AlGaN2(0001)/Ni2In3 interface by ML-r2SCAN with HSE06 band edges (remark: this method failed a lab check) => Schottky barrier Φn 1.6 eV
GaSb(001)/Rh2P interface by ML-r2SCAN with HSE06 band edges (remark: this method failed a lab check) => Schottky barrier Φn 0.4 eV